ML estimates (not simulated directly)

With ML-r2SCAN, from the Fermi surface, we obtain for Ti5Pb3 (Cmcm) a directionally averaged Drude plasma energy of 1.77 eV.
Calculations on Sr2Ca7Cu18Si6Au3 (Amm2) with ML-r2SCAN yield a Drude plasma frequency of 3.22 eV.
Calculations on β-AlIn0.25Ga0.75O3/β-Al0.25In0.5Ga1.25O3 on β-AlIn0.25Ga0.75O3(−201) with an ML model of a dielectric-dependent hybrid with spin–orbit coupling (remark: this method failed a lab check) yield a VBO (first layer relative to the second layer) of -0.46 eV.
Calculations on AlBeH5 (P21) with ML-r2SCAN yield a me* of 0.60 mₑ.
Calculations on amorphous Ge71Si18Pd11 oxide with ML-r2SCAN+rVV10 (remark: a learned potential made the glass) yield a mass per unit volume of 3.55 g/cc.
With ML-r2SCAN, we obtain for Sr2YGa4Si5 (Fmm2) a K0 of 66 GPa.
Calculations on the Cl_i defect in InTaO4 (indium tantalate) (P2/c) (in the growth environment that most promotes this defect) with ML-r2SCAN with HSE06 band edges (remark: further charges may be stable) yield a formation energy with the Fermi level at midgap of 5.70 eV.
With ML-HSE06, we obtain for Ge0.62Ti0.23La0.15O1.93 glass (remark: a learned potential made the glass) a predicted bandgap energy with band tails included of 4.66 eV.
Calculations on the tetragonal CoPt(101)/orthorhombic Ag2O3(110) interface with ML-r2SCAN+rVV10 (remark: this method failed a lab check) yield a W_sep of 4.48 J m⁻².
Calculations on Ni6TiZrGd6O19 (P6222) with ML-r2SCAN yield a predicted band gap Eg of 1.92 eV.
Calculations on amorphous Ge30S56As14 with ML-r2SCAN+D3 (remark: a learned potential made the glass) yield a formation energy per atom (ΔEf) of -0.20 eV atom⁻¹.
With ML-r2SCAN+U+rVV10, we obtain for Au3F8 (P-1) an effective hole mass of 9.0 mₑ.
Calculations on K4SiS4 (P42/nmc) with ML-r2SCAN+rVV10 yield a static k value of 6.40.
Calculations on Sn0.88Ga0.07Zn0.05O1.92 glass with ML-r2SCAN+rVV10 (remark: a learned potential made the glass) yield a mass per unit volume of 6.49 g/cc.
With ML-r2SCAN with HSE06's shift, we obtain for Nb0.54Bi0.34Ti0.12O2.1 glass (remark: a learned potential made the glass; this method failed a lab check) a predicted Tauc-plot optical bandgap of 3.84 eV.
Calculations on the Ge_B defect in BN (boron nitride) (F-43m) with an ML model of the study of a defect (r2SCAN, against HSE06's band edges, with one trapped carrier's self-interaction removed) (remark: further charges may be stable) yield a formation energy of the defect with the Fermi level at mid-gap, under growth conditions that favour it of 5.07 eV.
With ML-r2SCAN+rVV10 with HSE06 band edges, we obtain for a monoclinic LaTaO4(100)/tetragonal CaHCl(001) junction a VBO (film relative to the substrate) of 0.11 eV.
Calculations on PtCoO2 on Si(111), with segregated Ca with ML-r2SCAN with HSE06 band edges (remark: this method failed a lab check) yield a barrier height ΦBn of 0.30 eV.
Calculations on the (10-14) surface of Li2Mg2SiTe (R-3m) with ML-r2SCAN yield a surface energy of 0.47 J m⁻².
With ML-r2SCAN with HSE06 band edges, we obtain for Al on Zn's site in YZnAsO (P4/nmm) (in the growth that favours it most) (remark: further charges may be stable) a formation energy with the Fermi level at midgap of 1.36 eV.
Calculations on Al6RuSi16SeO48 (P1) with ML-r2SCAN+rVV10 yield a K0 of 53 GPa.
Calculations on AlAs(110) with a TiIr3 overlayer with ML-r2SCAN with HSE06 band edges (remark: this method failed a lab check) yield a barrier height ΦBn of 0.81 eV.
With ML-r2SCAN, we obtain for the neutral V_Mg defect in Fe7MgO8 (Cm) (magnesium-rich environment) an energy of formation of 2.84 eV.
With ML-HSE06, we obtain for La3InO6 (Cmc21) a predicted band gap Eg of 4.19 eV.